Compound  Symmetry  System  Functional  Result
Cs6I5Br  C2/m  -  ML-r2SCAN+rVV10  ΔE(VB1–VB2) 0.000 eV
ZnCuNiSnS4  Pbca  -  ML-r²SCAN  highest LO phonon frequency at Γ 365 cm-1
MnPtC2  P4/mmm  -  ML-r²SCAN  R(550 nm) 51.9 %
Sr2WAl  R3m  -  ML-r2SCAN+rVV10  energy of the lowest plasmon mode 9.5 eV
Pt8Mg  C2/c  -  ML-r²SCAN  absorption cross section per unit volume of a small sphere in water from 700 to 1350 nm 2.49 μm²/μm³
TlErTe2  R-3m  -  ML-r2SCAN+rVV10 shifted to the HSE06 gap  refractive index extrapolated to infinite wavelength 2.97
MoInMgPt  Pmmm  -  ML-r²SCAN  predicted E_gap with SO coupling 0.00 eV
Ga2GeS  I-42d  -  ML-r²SCAN  wavenumber of the most intense infrared band 247 cm-1
IrPd2Au2  C2/m  -  ML-r²SCAN  average sound velocity 1.91 km/s
CsLiCrO4 (cesium lithium chromate)  P31c  -  ML-r²SCAN  electron Fröhlich coupling constant 12.8
Zn2ScVO6  C2/c  -  ML-r²SCAN  predicted derivative of the smallest direct gap with respect to ln V 0.11 eV
BaZn2SnSe2S2  P-1  -  ML-r2SCAN + SOC  spin-splitting parameter α of the conduction band 0.0000 eV Å
K3Nb(O2)4 (potassium tetraperoxoniobate)  I-42m  -  ML-r2SCAN + SOC  r2SCAN+SOC band gap 3.52 eV
La2Ir9B6  P6/mmm  -  ML-r²SCAN  density of states at the Fermi level 0.180 per eV per atom
CsK2Be6(BO3)5  C2  -  ML-r²SCAN  F_vib(600 K) 21 meV atom⁻¹
Bi3VO6  P6_322  at 300 K  ML-r2SCAN+U  C_V/V 2.23 MJ/(m³ K)